{"compound": "AlPd4", "space_group": "#87", "method": "ML-r2SCAN", "transverse sound velocity [km/s]": 2.15}
{"compound": "Au8AlMg3La3Sr4", "space_group": "#8", "method": "ML-r2SCAN", "transverse sound velocity [km/s]": 1.43}
{"compound": "Sr6Ce2PuF24", "space_group": "C2/m", "method": "ML-r2SCAN", "transverse sound velocity [km/s]": 2.57}
{"compound": "GaRhYb2", "space_group": "#11", "method": "ML-r2SCAN", "transverse sound velocity [km/s]": 1.52}
{"compound": "Y6NbS5", "space_group": "R-3m", "method": "ML-r2SCAN", "transverse sound velocity [km/s]": 3.19}
{"compound": "Ir2SiO7", "space_group": "#4", "method": "ML-r2SCAN", "transverse sound velocity [km/s]": 3.38}
{"compound": "Ca3Mn3Te4Se2", "space_group": "Immm", "method": "ML-r²SCAN+rVV10", "transverse sound velocity [km/s]": 2.35}
{"compound": "Tm2Y2Si2C", "space_group": "C2/m", "method": "ML-r2SCAN", "transverse sound velocity [km/s]": 3.00}